Properties predicted by machine learning for materials that may not exist (not simulated directly)

Within an ML model of the study of adsorption in HSE06+D4 (starting from r2SCAN's structures), FeNiLa2 (001) in Amm2 is found to have a HSE06+D4 adsorption energy of oxygen of -2.43 eV.